Mg2Sn2As3P [C2], Sn vacancy, in the growth that favours it most; ML-r2SCAN with HSE06 band edges (remark: further charges may be stable); defect formation energy E^f for a mid-gap Fermi level: 2.1 eV
amorphous Se$_{47}$Te$_{41}$Ge$_{12}$; ML-r2SCAN with HSE06's shift (remark: a learned potential made the glass; this method failed a lab check); predicted Tauc gap: 0.9 eV
amorphous Ta57La37Mg6 oxide; an ML model of a learned potential; density: 6.1 g/cm³
monoclinic KH$_{2}$VS$_{4}$ [P2$_{1}$/c, monoclinic]; ML-r²SCAN; shear modulus G: 5 GPa
PrPdP [P63/mmc], neutral Pr vacancy, Pr-rich; ML-r²SCAN; formation enthalpy: 4.3 eV
tetragonal Zn$_{2}$GeSiP$_{4}$ [I$\bar{4}$, tetragonal], V$_{\mathrm{P}}$, in the growth that favours it most; ML-r2SCAN with HSE06 band edges (remark: further charges may be stable); defect formation energy E^f for a mid-gap Fermi level: 2.3 eV
Fr2Ag2P4O12·2H2O [P-1]; ML-r²SCAN; heat of formation: -1.8 eV/atom
NiAl (110)/Nb$_{2}$O$_{5}$ (110) interface; ML-r2SCAN+rVV10 (remark: this method failed a lab check); interfacial work of separation: 1.0 J m-2